Wherever a method is named below, the value is a machine-learned estimate of what it would give, not a calculation or measurement. Some random noise has been added.

The ML-DFT-HSE06 data give the pair binding energy (neutral pair from neutral constituents, energy cost of separating the pair) for the S–Ni complex (Sᵢ–Ni_Si) in zinc-blende Si₀.₅Ge₀.₅ (ordered alloy phase) as 1.0 eV.
Result for substitutional germanium at the interface of Si(110) with an overlayer of NbB2 (remark: an idealized interface), ML-DFT-r2SCAN level, bulk-to-interface transfer energy (dopant energy at the best interface site minus that in the semiconductor): about 0.0 eV.
The ML-DFT-r2SCAN prediction for the film-substrate work of separation (including relaxation, with the impurity remaining on the surface where it is more stable) of the Nb(110)/HfSiO4(101) interface after the addition of 1.2e15 boron atoms per square centimetre (remark: not checked against measurements) is 1.1 J m-2.
Density functional theory with ML-DFT-HSE06 puts the attachment energy (one extra neutral interstitial joining a neutral cluster, positive if bound) for a vacancy decorated with two In on adjacent substitutional sites in diamond cubic Si (Fd-3m) with palladium at an interstitial site attached at 2.4 eV.
System: a single iron interstitial where TaPd3 meets Ge(100) (remark: an idealized interface); functional: ML-DFT-r2SCAN; segregation energy per dopant atom: -1.6 eV.
The ML-DFT-HSE06 data give the binding energy Eb (positive means attraction) for neutral pair from neutral constituents for B on Ge's site next to Ni on Ge's site in diamond-cubic Ge (Fd-3m) as about -0.1 eV.
For the relaxed separation energy per unit area for a film of Au(111) on Pt-ended PtCoO2(0001) with 1.3e15 silicon atoms per square centimetre at the interface (remark: not checked against measurements), the ML-DFT-r2SCAN value is about 1.7 J m-2.
The predicted relaxed work of separation (cost per unit area of detaching the film, with the impurity on the more favourable face) for Ru(0001) deposited over 3/4 ML of sulfur on PbO(001) (remark: not checked against measurements), using ML-DFT-r2SCAN, is 0.13 J m-2.
Turning to Li on Zn's site next to Sb on S's site in zinc-blende ZnS (F-43m), the ML-DFT-HSE06 binding energy (positive if they attract) (between neutral defects) amounts to 0.6 eV.
